Estimates, from a fitted model

# ML-estimated T_m [K]; ML-estimated thermal conductivity κ [W/(m K)]; ML-estimated volume per atom [Å³/atom]
SmCl3O12, 485, 1.62, 13.54
K2RbSn3Br11, 573, 0.428, 35.2
Y₂Er, 1657, 10.4, 32.1
Ge₂S, 864, 4.50, 21.1
K₂CsAlF₆, 1164, 1.19, 17.04
AgAs(PSe₃)₂, 745, 1.27, 24.2
K3SmBr6, 938, 0.72, 36.6
CsCdRhI₃Br₃, 718, 0.471, 35.7
TlIn3O5, 1593, 3.29, 14.23
ErHf₃, 2150, 16.7, 23.9
BaZn₃F₈ [Fm-3m, #225], 1178, 1.79, 13.02
CuI2, 649, 1.48, 32.1
Cs₃AgPb₃I₁₀, 718, 0.203, 44.2
Ta₀.₉₂Nb₀.₀₈C, 3938, 47.6, 10.98
InPS, 1079, 2.57, 20.9
Tl₃Pt₂, 981, 20.6, 21.3